Machine-learning estimates, not calculations

Calculations on cubic TaIr₃(100)/body-centered tetragonal In(001) with ML-estimated r²SCAN+rVV10 yield a separation work of 3 J/m^2.
With ML-estimated r²SCAN+rVV10, we obtain for Fm-3m CoSi2(111) on I4/mmm WSi2(101) a separation work of 2.8 J/m^2.
Calculations on tetragonal WSi₂(101)/fcc Cu(100) with ML-estimated r²SCAN+rVV10 yield a separation work of 3.3 J/m^2.
With ML-estimated r²SCAN+rVV10, we obtain for cubic HfB₁₂(100)/orthorhombic Ge₂ON₂(110) (remark: this method failed a lab check: work of separation) a separation work of 3 J/m^2.
Calculations on Fd-3m Ge(110) on Fm-3m K2Te(111) with ML-estimated r²SCAN+rVV10 yield a separation work of 0.3 J/m^2.
With ML-estimated r²SCAN+rVV10, we obtain for Pb(111) on OsB2(110) (ruthenium diboride structure) (remark: this method has passed no lab check, and failed one on pairs that react) an ideal work of separation (W_sep) of 1.5 J/m^2.
With ML-estimated r²SCAN+rVV10, we obtain for Im-3m W(100) on F-43m NiMnSb(111) a separation work of 4.3 J/m^2.
Calculations on cubic Na₂S(111)/tetragonal La₂O₂Te(102) with ML-estimated r²SCAN+rVV10 yield a separation work of 0.6 J/m^2.
With ML-estimated r²SCAN+rVV10, we obtain for TaN(101̄0) [P6̄2m]/L12 NbIr₃(100) a separation work of 4.6 J/m^2.
With ML-estimated r²SCAN+rVV10, we obtain for AlB2-type ThNi₂(101̄1)/hexagonal TaSi₂(101̄0) a separation work of 3.6 J/m^2.
Calculations on ε-ZnO₂H₂(010)/rhombohedral CaCN₂(112̄0) with ML-estimated r²SCAN+rVV10 yield a separation work of 1.1 J/m^2.
Calculations on orthorhombic Ru₅Si₃(110)/cubic ScPtSb(110) with ML-estimated r²SCAN+rVV10 (remark: this method failed a lab check: work of separation) yield a separation work of 2.8 J/m^2.
Calculations on P4/mmm FePt(001) on Cmcm BaPd(010) with ML-estimated r²SCAN+rVV10 yield a separation work of 1.9 J/m^2.
With ML-estimated r²SCAN+rVV10, we obtain for Ag(001) bonded to ZrN(110) (remark: this method has passed no lab check, and failed one on pairs that react) an ideal work of separation (W_sep) of 2.1 J/m^2.
Calculations on cubic ZrMo₂(100)/orthorhombic PtGe(001) with ML-estimated r²SCAN+rVV10 yield a separation work of 3.9 J/m^2.
Calculations on body-centered tetragonal In(110)/tetragonal SnO₂(110) with ML-estimated r²SCAN+rVV10 (remark: this method failed a lab check: work of separation) yield a separation work of 1.3 J/m^2.